Approximate values from a learned model for materials that may not exist

ML-r2SCAN meta-GGA predicts that Pt3Mo on amorphous ZrO2 (remark: a learned potential made the glass; this method failed a lab check) has an effective work function of 4.8 eV. ML-r2SCAN meta-GGA gives a W3Al gate on amorphous HfO2 (remark: a learned potential made the glass; this method failed a lab check) an effective work function of 3.7 eV. ML-r2SCAN meta-GGA predicts that a Ta3Ni gate on amorphous ZrO2 (remark: a learned potential made the glass; this method failed a lab check) has an effective work function of 4.0 eV. ML-r2SCAN meta-GGA gives a Pt3Sc gate on amorphous Al2O3, with 7 interfacial O atoms per nm² (remark: a learned potential made the glass; this method failed a lab check) an effective work function of 5.7 eV. ML-r2SCAN meta-GGA predicts that a Hf3Sn gate on amorphous Al2O3 (remark: a learned potential made the glass; this method failed a lab check) has an effective work function of 3.8 eV. ML-r2SCAN meta-GGA predicts that a SbZr gate on amorphous HfO2, with 2 interfacial O atoms per nm² (remark: a learned potential made the glass; this method failed a lab check) has an effective work function of 3.8 eV. ML-r2SCAN meta-GGA predicts that a MoW gate on amorphous ZrO2 (remark: a learned potential made the glass; this method failed a lab check) has an effective work function of 4.0 eV. ML-r2SCAN meta-GGA gives a largely disordered Al3Pt gate on amorphous HfO2, with 2 interfacial O atoms per nm² (remark: a learned potential made the glass; this method failed a lab check) an effective work function of 3.5 eV. ML-r2SCAN meta-GGA gives MoNb on amorphous SiO2 (remark: a learned potential made the glass; this method failed a lab check) an effective work function of 3.9 eV. ML-r2SCAN meta-GGA predicts that Ti3Ca on amorphous HfO2 (remark: a learned potential made the glass; this method failed a lab check) has an effective work function of 3.2 eV. ML-r2SCAN meta-GGA predicts that a crystalline NbZrN2 gate on amorphous ZrO2 (remark: a learned potential made the glass; this method failed a lab check) has an effective work function of 3.5 eV. ML-r2SCAN meta-GGA predicts that crystalline IrMo on amorphous HfSiO4 with 2 O/nm² between them (remark: a learned potential made the glass; this method failed a lab check) has an effective work function of 4.9 eV. ML-r2SCAN meta-GGA gives a RuNb gate on amorphous HfO2 (remark: a learned potential made the glass; this method failed a lab check) an effective work function of 3.9 eV. ML-r2SCAN meta-GGA predicts that a PtTc gate on amorphous Al2O3 (remark: a learned potential made the glass; this method failed a lab check) has an effective work function of 4.8 eV. ML-r2SCAN meta-GGA gives largely disordered RuTl on amorphous ZrO2 (remark: a learned potential made the glass; this method failed a lab check) an effective work function of 4.1 eV. ML-r2SCAN meta-GGA predicts that a largely disordered Al3Hf gate on amorphous Al2O3 (remark: a learned potential made the glass; this method failed a lab check) has an effective work function of 3.6 eV.